Properties predicted by machine learning for possibly hypothetical materials (not calculations).

Q: What does ML-r2SCAN+U give for FrCsAcCeSe4O16 (R3m)?
A: The spacing between the uppermost valence band and the next one of like spin is 2.051 eV.

Q: What does ML-r2SCAN+rVV10 give for CsAgPuS3 (Cmcm)?
A: The spacing between the uppermost valence band and the next one of like spin is 0.079 eV.

Task: estimate the ML-r2SCAN result for CePS4 (I4_1/acd).
Answer: spacing between the uppermost valence band and the next one of like spin 0.000 eV

Q: What does ML-r2SCAN+U give for Cs2InHfV3O12 (P2_13)?
A: The spacing between the uppermost valence band and the next one of like spin is 0.000 eV.

Q: What does ML-r2SCAN+U+rVV10 give for Rb3UCl5 (I4/mcm)?
A: The spacing between the uppermost valence band and the next one of like spin is 0.004 eV.

Task: estimate the ML-r2SCAN+rVV10 result for Sc3In5Fe2Se14 (C2/c).
Answer: spacing between the uppermost valence band and the next one of like spin 0.212 eV

Task: estimate the ML-r2SCAN result for AgCuAs2O6 (P6_3).
Answer: spacing between the uppermost valence band and the next one of like spin 0.005 eV

Task: estimate the ML-r2SCAN+U result for CaTiV(PO4)3 (Cc).
Answer: spacing between the uppermost valence band and the next one of like spin 0.008 eV

Q: What does ML-r2SCAN+U give for CrUSiO5 (C2/c)?
A: The spacing between the uppermost valence band and the next one of like spin is 0.048 eV.

Task: estimate the ML-r2SCAN result for Cs3Rb2UO6 (C2/m).
Answer: spacing between the uppermost valence band and the next one of like spin 0.023 eV

Q: What does ML-r2SCAN give for EuCrV2O8 (I-4m2)?
A: The spacing between the uppermost valence band and the next one of like spin is 0.027 eV.

Q: What does ML-r2SCAN+U give for MnCrP2Ru4Cl2O12 (C2/c)?
A: The spacing between the uppermost valence band and the next one of like spin is 0.007 eV.

Q: What does ML-r2SCAN+U give for Co2Sb2O7 (P3121)?
A: The spacing between the uppermost valence band and the next one of like spin is 0.007 eV.

Task: estimate the ML-r2SCAN result for RaCuSF (P4/nmm).
Answer: spacing between the uppermost valence band and the next one of like spin 0.003 eV

Q: What does ML-r2SCAN+U give for SnCo(CO3)F2 (P6_3)?
A: The spacing between the uppermost valence band and the next one of like spin is 0.004 eV.

Task: estimate the ML-r2SCAN+U result for Ba5Ta4Nb6Co5O40 (P-1).
Answer: spacing between the uppermost valence band and the next one of like spin 0.031 eV

Q: What does ML-r2SCAN+U give for Fe3Si4O12 (P-1)?
A: The spacing between the uppermost valence band and the next one of like spin is 0.052 eV.

Task: estimate the ML-r2SCAN result for Na2CrH5 (P4/mmm).
Answer: spacing between the uppermost valence band and the next one of like spin 0.113 eV

Task: estimate the ML-r2SCAN+rVV10 result for C16H14FeN6Bi4 (Cm).
Answer: spacing between the uppermost valence band and the next one of like spin 0.163 eV

Q: What does ML-r2SCAN give for CoAlSeO6 (Cc)?
A: The spacing between the uppermost valence band and the next one of like spin is 0.018 eV.

Task: estimate the ML-r2SCAN+rVV10 result for Na3CeY2Se6 (C2/m).
Answer: spacing between the uppermost valence band and the next one of like spin 1.732 eV

Task: estimate the ML-r2SCAN+U result for CoP3O9 (Pbcm).
Answer: spacing between the uppermost valence band and the next one of like spin 0.002 eV

Task: estimate the ML-r2SCAN result for Mg7CuPt2O12 (C2).
Answer: spacing between the uppermost valence band and the next one of like spin 0.325 eV

Q: What does ML-r2SCAN+U give for Sr2HfVO6 (I4/mmm)?
A: The spacing between the uppermost valence band and the next one of like spin is 1.358 eV.